Predictions of a model fitted to DFT for real and hypothetical materials.

compound; method; remark; hole barrier from the first layer into the second [eV]
In0.3125Al0.6875P0.875Sb0.125/Hg0.1875Zn0.8125S on GaAs0.75P0.25(001); ML-HSE06 + spin-orbit coupling; this method failed a lab check; 0.96
Ge/Si0.5Ge0.4375Sn0.0625 heterojunction, coherently strained to (001)-oriented Si0.75Ge0.25; ML-HSE06 + spin-orbit coupling; this method failed a lab check; 0.38